Formula; Symmetry; Case; Theory; Result
orthorhombic BaMg2MoN4; Pmn21, No. 31; -; ML-DFT (r2SCAN); maximum thickness-shear electromechanical coupling coefficient k² 4.3 %
BaRu2S5; P-3m1; -; ML-DFT (r2SCAN); lowest energy among non-FM spin configurations, referenced to FM -7 meV per magnetic atom
orthorhombic Ba4Al6O13; Iba2, No. 45; at 300 K; ML-DFT (r2SCAN); phonon thermal conductivity κph in grains of size 100 nm 1.59 W/(m·K)
orthorhombic K2USnPdS6; Cmc21, No. 36; -; ML-r²SCAN+rVV10; m*_DOS,h 5.6 m_e